Machine-learning estimates, not calculations

compound  system  functional  binding energy with pair and constituents neutral [eV]
polar orthorhombic HfO2  Zr on Hf's site next to interstitial Li  estimated HSE06  0.29